Calculated results with some random noise added

crystal  symmetry  case  functional  remark  result
corundum (Al2O3)  -  Ge_Al substitution next to a Mg_Al substitution  approximate HSE06  some electrons of Ge_Al–Mg_Al(-3) may be the host's own  transition level above valence band (-2/-3) 7.34 eV
4H-SiC  -  Sc_Si-Si_C complex  approximate HSE06  -  transition level above valence band (0/-1) 1.26 eV
HfZrO4  Pc  H interstitial as a nearest neighbour of Mg at a site normally held by Hf, an ordered alloy  approximate HSE06  the host may rearrange around Mg_Hf–H_i(+1)  +1/-1 level, VBM-referenced 1.61 eV